## interface of In₀.₄₃₇₅Ga₀.₅₆₂₅As₀.₂₅Sb₀.₇₅ with indium phosphide, pseudomorphic on GaAs(001)
ML-HSE06 with spin–orbit coupling results
remark: this method failed a lab check
hole barrier from the first layer into the second: 1.36 eV

## interface of CdₓMg₁₋ₓSe (x = 0.9375) with AlAs₁₋ₓSbₓ (x = 0.75), pseudomorphic on ZnTe(001)
ML-HSE06 with spin–orbit coupling results
remark: this method failed a lab check
hole barrier from the first layer into the second: -1.13 eV

## interface of In₀.₅Ga₀.₅As₀.₈₁₂₅P₀.₁₈₇₅ with In₀.₃₇₅Al₀.₃₁₂₅Ga₀.₃₁₂₅As, pseudomorphic on In₀.₁₂₅Ga₀.₈₇₅As(110)
ML-HSE06 with spin–orbit coupling results
remark: this method failed a lab check
hole barrier from the first layer into the second: 0.10 eV

## interface of Si₁₋ₓGeₓ (x = 0.46875) with Ge₁₋ₓSnₓ (x = 0.03125), pseudomorphic on Ge(110)
ML-HSE06 with spin–orbit coupling results
remark: this method failed a lab check
hole barrier from the first layer into the second: -0.40 eV

## interface of MgS₁₋ₓTeₓ (x = 0.0625) with Si₁₋ₓGeₓ (x = 0.125), pseudomorphic on Si(001)
ML-HSE06 with spin–orbit coupling results
remark: this method failed a lab check
hole barrier from the first layer into the second: -1.49 eV

## interface of In₀.₃₁₂₅Ga₀.₆₈₇₅As₀.₄₃₇₅P₀.₅₆₂₅ with GaAs₁₋ₓSbₓ (x = 0.0625), pseudomorphic on GaAs(110)
ML-HSE06 with spin–orbit coupling results
remark: this method failed a lab check
hole barrier from the first layer into the second: -0.32 eV

## interface of MgS₁₋ₓSeₓ (x = 0.0625) with InₓAl₁₋ₓAs (x = 0.75), pseudomorphic on InP(001)
ML-HSE06 with spin–orbit coupling results
remark: this method failed a lab check
hole barrier from the first layer into the second: -2.09 eV

## Al0.8125Ga0.1875N/In0.3125Al0.6875N on AlN(10−10)
ML-HSE06 with spin–orbit coupling results
remark: this method failed a lab check
hole barrier from the first layer into the second: -0.70 eV

## interface of aluminum arsenide with ZnSe₁₋ₓTeₓ (x = 0.4375), pseudomorphic on GaAs(001)
ML-HSE06 with spin–orbit coupling results
remark: this method failed a lab check
hole barrier from the first layer into the second: -0.26 eV

## interface of InₓAl₁₋ₓP (x = 0.9375) with In₀.₁₈₇₅Al₀.₈₁₂₅As₀.₈₁₂₅Sb₀.₁₈₇₅, pseudomorphic on InP(001)
ML-HSE06 with spin–orbit coupling results
remark: this method failed a lab check
hole barrier from the first layer into the second: -0.30 eV

## interface of ZnₓCd₁₋ₓSe (x = 0.375) with InₓGa₁₋ₓP (x = 0.75), pseudomorphic on GaAs(001)
ML-HSE06 with spin–orbit coupling results
remark: this method failed a lab check
hole barrier from the first layer into the second: -0.27 eV

## interface of InAs₁₋ₓPₓ (x = 0.5) with Al₀.₅Ga₀.₅As₀.₆₈₇₅Sb₀.₃₁₂₅, pseudomorphic on InP(110)
ML-HSE06 with spin–orbit coupling results
remark: this method failed a lab check
hole barrier from the first layer into the second: -0.21 eV

## interface of In₀.₇₅Al₀.₂₅As₀.₈₇₅Sb₀.₁₂₅ with Al₀.₅₆₂₅Ga₀.₄₃₇₅As₀.₁₂₅Sb₀.₈₇₅, pseudomorphic on GaSb(001)
ML-HSE06 with spin–orbit coupling results
remark: this method failed a lab check
hole barrier from the first layer into the second: -0.27 eV

## interface of ZnₓMg₁₋ₓSe (x = 0.75) with In₀.₃₁₂₅Ga₀.₆₈₇₅As₀.₉₃₇₅Sb₀.₀₆₂₅, pseudomorphic on Al₀.₁₂₅Ga₀.₈₇₅As(110)
ML-HSE06 with spin–orbit coupling results
remark: this method failed a lab check
hole barrier from the first layer into the second: -1.42 eV

## interface of In₀.₃₁₂₅Al₀.₃₁₂₅Ga₀.₃₇₅As₀.₂₅P₀.₇₅ with GaAs₁₋ₓSbₓ (x = 0.0625), pseudomorphic on GaAs(001)
ML-HSE06 with spin–orbit coupling results
remark: this method failed a lab check
hole barrier from the first layer into the second: -0.60 eV

## InAs0.4375P0.5625/In0.5625Al0.4375As0.5625Sb0.4375 on GaSb(001)
ML-HSE06 with spin–orbit coupling results
remark: this method failed a lab check
hole barrier from the first layer into the second: -0.26 eV

## interface of In₀.₃₇₅Ga₀.₆₂₅As₀.₈₇₅Sb₀.₁₂₅ with InₓAl₁₋ₓAs (x = 0.4375), pseudomorphic on InP(001)
ML-HSE06 with spin–orbit coupling results
remark: this method failed a lab check
hole barrier from the first layer into the second: 0.45 eV

## AlSb/In0.25Ga0.75P on GaAs(001)
ML-HSE06 with spin–orbit coupling results
remark: this method failed a lab check
hole barrier from the first layer into the second: 1.07 eV

## InAs0.9375P0.0625/Al0.5Ga0.5As0.25Sb0.75 on InP(001)
ML-HSE06 with spin–orbit coupling results
remark: this method failed a lab check
hole barrier from the first layer into the second: -0.33 eV

## interface of CdS₁₋ₓTeₓ (x = 0.3125) with In₀.₃₁₂₅Al₀.₄₃₇₅Ga₀.₂₅As, pseudomorphic on AlAs₀.₃₇₅Sb₀.₆₂₅(001)
ML-HSE06 with spin–orbit coupling results
remark: this method failed a lab check
hole barrier from the first layer into the second: -0.44 eV

## interface of Hg₀.₀₆₂₅Zn₀.₉₃₇₅S₀.₈₇₅Se₀.₁₂₅ with GaAs₁₋ₓPₓ (x = 0.9375), pseudomorphic on AlAs₀.₄₃₇₅P₀.₅₆₂₅(001)
ML-HSE06 with spin–orbit coupling results
remark: this method failed a lab check
hole barrier from the first layer into the second: -0.89 eV

## interface of GaAs₁₋ₓPₓ (x = 0.0625) with AlₓGa₁₋ₓAs (x = 0.875), pseudomorphic on GaAs(110)
ML-HSE06 with spin–orbit coupling results
remark: this method failed a lab check
hole barrier from the first layer into the second: 0.48 eV

## In0.5625Al0.4375As0.4375P0.5625/In0.5Al0.3125Ga0.1875As0.8125P0.1875 on GaAs(001)
ML-HSE06 with spin–orbit coupling results
remark: this method failed a lab check
hole barrier from the first layer into the second: -0.28 eV

## interface of InₓAl₁₋ₓAs (x = 0.8125) with CdS₁₋ₓTeₓ (x = 0.0625), pseudomorphic on In₀.₃₇₅Al₀.₆₂₅As(001)
ML-HSE06 with spin–orbit coupling results
remark: this method failed a lab check
hole barrier from the first layer into the second: 1.09 eV